Predictions of a model fitted to DFT for possibly hypothetical materials:

With ML-r2SCAN+rVV10 with HSE06 band edges, we obtain for monolayer GeS in contact with MoSi₂(110) (remark: this method failed a lab check) an electron barrier of 0.89 eV. Calculations on the (0 1 0) AlCdLiTe₃ surface (space group Cm, no. 8) with ML-BEEF-vdW, on RPBE's structures yield an adsorption energy of H by BEEF-vdW of 1.08 eV. Calculations on the (1 0 0) SnZn₂GeAs₄ surface (space group I-4, no. 82) with ML-r2SCAN meta-GGA yield a surface energy of 0.78 J/m2. Calculations on the CuTe/GaN(000-1) contact with ML-r2SCAN with HSE06 band edges (remark: this method failed a lab check) yield an electron barrier of 1.98 eV.